{"compound": "Sr0.5Ba0.5ZrO3–Pb0.5Sr0.5SnO3 heterointerface, coherently strained to (001)-oriented Sr0.5Pb0.5ZrO3", "method": "an ML model of a dielectric-dependent hybrid + spin-orbit coupling", "remark": "this method failed a lab check", "valence band step from the second layer to the first layer [eV]": -0.79}
{"compound": "RaCu2O3", "space_group": "Pmmn", "method": "ML-r²SCAN+rVV10", "K_0 [GPa]": 82}